Bi2IrO5 (Cmmm, orthorhombic) / ML-r2SCAN+rVV10 / absolute value of the spin polarization at EF: 1 %
osmium digermanide (C2/m, monoclinic) / ML-r2SCAN+rVV10 / absolute value of the spin polarization at EF: 2 %
Mn15Zn16Sn (Fm-3m, cubic) / ML-r2SCAN / absolute value of the spin polarization at EF: 2 %
Zr6AlNi15Pt6 (I-4, tetragonal) / ML-r2SCAN / absolute value of the spin polarization at EF: 19 %
CuSn2S3 (P-3m1, trigonal) / ML-r2SCAN+rVV10 / absolute value of the spin polarization at EF: 5 %
Gd2IrO5 (P21/c) / ML-r2SCAN+rVV10 / absolute value of the spin polarization at EF: 17 %
K3Ru4O12 (P4mm, tetragonal) / ML-r2SCAN+rVV10 / absolute value of the spin polarization at EF: 1 %
Mo5H12Br2 (Cmmm, orthorhombic) / ML-r2SCAN / absolute value of the spin polarization at EF: 2 %